crystal  symmetry  method  energy of formation including the spin-orbit interaction [eV atom⁻¹]
Hf5Ru4Cu  P4/mmm  ML-r2SCAN meta-GGA  -0.7
Y2MgGa6Ru7  Pmm2  ML-r2SCAN meta-GGA  -0.4
LiPtPb4  I4/mcm  ML-r2SCAN meta-GGA  -0.2
Na3UTh2N6  C2/m  ML-r2SCAN meta-GGA  -1.3
Ir2In2Ga  Immm  ML-r2SCAN meta-GGA  -0.3
Zr2Sc3As  Cm  ML-r2SCAN+rVV10  -0.5
LaRhPb  P-62m  ML-r2SCAN meta-GGA  -0.8
CsInMnBr6  P312  ML-r2SCAN+rVV10  -1.3